ML-r2SCAN gives InY7O12 (C2/c) (at a temperature of 300 K) a volumetric heat capacity at constant volume of 2.31 MJ/(m³ K). ML-r2SCAN+rVV10 with HSE06 band edges predicts that cubic AlP (100) grown on orthorhombic LaOS (201) has a conduction band step from LaOS to AlP of -0.46 eV. ML-r2SCAN+rVV10 predicts that hexagonal Tc (0001)/rhombohedral La4Ti3O12 (0001) has a smallest cross-interface atomic separation of 2.20 angstrom. ML-r2SCAN predicts that Cr2PuSe4 (C2/m) has an electronic DOS g(E_F) of 0.306 per eV per atom. ML-r2SCAN predicts that CoCu2O8 (Immm) has a stiffness matrix element C13 of 39 GPa. ML-r2SCAN+rVV10 shifted to the HSE06 gap gives Cs2SiSeS2 (C2/m) a refractive index at 589 nm of 2.00. ML-r2SCAN predicts that Ca2MnAl3 (P4332) has an elastic modulus (E) of 108 GPa. ML-r2SCAN+rVV10 gives Bi3YS6 (Fmmm) a hydrostatic pressure coefficient of the energy gap of -44 meV/GPa.